# Neural-network predictions for real and hypothetical materials (not simulated directly)

amorphous Hf84Al9La5Si2 oxide was studied in ML-r2SCAN (remark: a learned potential made the glass), where its low-frequency dielectric constant equals 18.
a-BiO0.86N0.42 was studied in ML-r2SCAN (remark: a learned potential made the glass), where its low-frequency dielectric constant equals 27.